Estimated by a model fitted to DFT

ML-predicted r²SCAN+rVV10 run on P4/mcc TaTe4(100) on P63/mmc Tl(10-10) finished: work of separation = 0.65 J/m^2
ML-predicted r²SCAN+rVV10 run on tetragonal W₅Si₃(110) grown on α-Al(110) finished: work of separation = 3.29 J/m^2
ML-predicted r²SCAN+rVV10 run on hexagonal AuSn(101̄1) grown on tetragonal K₂PtCl₄(201) (remark: this method failed a lab check: work of separation) finished: work of separation = 0.32 J/m^2
ML-predicted r²SCAN+rVV10 run on orthorhombic V₃B₄(001) grown on hexagonal Cr₂AlC(101̄0) finished: work of separation = 3.72 J/m^2
ML-predicted r²SCAN+rVV10 run on cubic Ir(111) grown on tetragonal SnO(001) (remark: this method failed a lab check: work of separation) finished: work of separation = 2.06 J/m^2
ML-predicted r²SCAN+rVV10 run on L12 VIr₃(100) grown on orthorhombic Rb₂PtS₂(001) (remark: this method failed a lab check: work of separation) finished: work of separation = 0.64 J/m^2
ML-predicted r²SCAN+rVV10 run on cubic V₃Ge(111) grown on tetragonal ZrH₂(101) finished: work of separation = 3.06 J/m^2
ML-predicted r²SCAN+rVV10 run on cubic Ba₃SnO(110) grown on columbite CaNb₂O₆(010) (remark: this method failed a lab check: work of separation) finished: work of separation = 0.97 J/m^2
ML-predicted r²SCAN+rVV10 run on monoclinic MoO₂(010) grown on trigonal AgScSe₂(101̄2) (remark: this method failed a lab check: work of separation) finished: work of separation = 0.51 J/m^2
ML-predicted r²SCAN+rVV10 run on P4/mmm MnIr(110) on Fd-3m YNi2(110) finished: work of separation = 3.99 J/m^2
ML-predicted r²SCAN+rVV10 run on tetragonal La₂O₂Te(103) grown on rhombohedral RbLuSe₂(101̄4) finished: work of separation = 1.04 J/m^2
ML-predicted r²SCAN+rVV10 run on Fdd2 PtF4(100) on Fd-3m MgAl2O4(111) finished: work of separation = 2.3 J/m^2
ML-predicted r²SCAN+rVV10 run on cubic Laves phase ScNi₂(110) grown on rhombohedral GeTe(112̄0) (remark: this method failed a lab check: work of separation) finished: work of separation = 2.76 J/m^2
ML-predicted r²SCAN+rVV10 run on K(110) on a TaN-terminated ε-TaN-structured TaN(0001) substrate (remark: this method has passed no lab check, and failed one on pairs that react) finished: work of separation = 1.57 J/m^2
ML-predicted r²SCAN+rVV10 run on AlB2-type ThNi₂(101̄0) grown on rhombohedral NaHoS₂(101̄4) (remark: this method failed a lab check: work of separation) finished: work of separation = 1.81 J/m^2
ML-predicted r²SCAN+rVV10 run on L12 ThRh₃(100) grown on tetragonal CuInSe₂(101) (remark: this method failed a lab check: work of separation) finished: work of separation = 2.89 J/m^2